amorphous As55Sb14S16Se15 / ML-r²SCAN+D3 (remark: a learned potential made the glass) / estimated band gap (tail states excluded) 1.39 eV
amorphous germanium lanthanum oxynitride (La/(Ge+La) = 0.29, N/(N+O) = 0.18) / ML-HSE06 hybrid DFT (remark: a learned potential made the glass) / estimated band gap including tail states 4.01 eV
amorphous silicon titanium yttrium oxynitride (Ti/(Si+Ti+Y) = 0.35, Y/(Si+Ti+Y) = 0.29, N/(N+O) = 0.27) / ML-r2SCAN meta-GGA (remark: a learned potential made the glass) / estimated band gap including tail states 2.40 eV
amorphous aluminum silicon oxynitride (Si/(Al+Si) = 0.42, N/(N+O) = 0.3) / ML-r2SCAN meta-GGA (remark: a learned potential made the glass) / estimated band gap including tail states 3.44 eV